crystal	symmetry	system	theory	remark	result
Ca	I41/amd, No. 141	copper dissolved at low concentration	ML-r2SCAN meta-GGA	-	heat of solution from its element 0.58 eV
SiAlOxNy glass (Si:Al = 53:47, O:N = 79:21)	-	-	an ML model of a learned potential	-	density 2.69 g/cm³
YAgO2	R-3m, No. 166	-	ML-r2SCAN meta-GGA	-	electronic permittivity by r2SCAN 4.53
amorphous Y0.6Al0.4O1.5 on Ge	-	-	ML-r2SCAN with hybrid band edges	a learned potential made the glass; this method failed a lab check	electron barrier 2.76 eV
Ga2GeO5(100) surface	Cmcm, No. 63	-	ML-r2SCAN meta-GGA	-	surface energy 1.02 J/m²
Tl2SeOF4	P2, No. 3	-	ML-r2SCAN+rVV10	-	estimated band gap 3.98 eV
β-W	-	copper dissolved at low concentration	ML-r2SCAN meta-GGA	-	heat of solution from its element 1.23 eV
Ti5SiSb2	I4/mcm, No. 140	-	ML-r2SCAN meta-GGA	-	estimated band gap 0.00 eV
ordered Hf0.25Ti0.75Al1.5Ga0.5Te5	C2/m, No. 12	-	ML-HSE06 hybrid DFT	-	estimated band gap 0.70 eV
GeYOxNy glass (Ge:Y = 96:4, O:N = 50:50)	-	-	ML-r2SCAN+rVV10	a learned potential made the glass	density 4.62 g/cm³
Cu2CdP8	P21/c	-	ML-r2SCAN+rVV10	without LO-TO splitting	highest zone-center phonon 490 cm⁻¹
cubic CoSi2 (111) on top of monoclinic Lu2SiO5 (11-1)	-	-	ML-r2SCAN+rVV10 with HSE06 band edges	this method failed a lab check	electron barrier 2.24 eV
ordered Ba1.5Sr0.5ZnH6O6	P-1, No. 2	-	ML-HSE06 hybrid DFT	-	estimated band gap 5.58 eV
Al (001) on LiF (110)	-	-	ML-r2SCAN+rVV10 with HSE06 band edges	-	electron barrier 4.96 eV
interface of Ga0.3125Al0.6875P with Ge0.15625Si0.84375 on Si0.25Ge0.75(001)	-	-	ML-HSE06 + SOC	this method failed a lab check	hole barrier from the first layer into the second -0.65 eV
orthorhombic CaTiO3 (001) grown on orthorhombic LaScO3 (100)	-	-	ML-r2SCAN+rVV10	this method failed a lab check	work of separation 2.84 J/m²
Mo2O	I41/amd, No. 141	O vacancy diffusion, path: the easiest	ML-r2SCAN on a learned potential's paths	-	migration barrier 1.40 eV
Na9Lu4As3S3O15	R3c, No. 161	-	ML-HSE06 hybrid DFT	-	estimated band gap 4.14 eV
CdCuSi4O10	P4/ncc	neutral Cd vacancy, Cd-rich	ML-r2SCAN meta-GGA	-	formation energy 5.72 eV
MgGaF5	C2221, No. 20	-	ML-r2SCAN+rVV10	-	shear modulus 51 GPa
LaScO3	C2/c	(111) surface	ML-r2SCAN meta-GGA	-	surface energy 1.15 J/m²
amorphous SiO2/HfO2 with an oxide layer of 75% Tl and 25% Bi	-	-	ML-r2SCAN meta-GGA	a learned potential made the glass; this method failed a lab check; the HfO2 is largely crystalline	threshold shift -1.100 V
MgCu2Te(110) surface	Fm-3m, No. 225	-	ML-r2SCAN+rVV10	-	surface energy 0.41 J/m²
Ca2Pt5Si2	P4/mmm	-	ML-r2SCAN meta-GGA	-	bulk modulus 146 GPa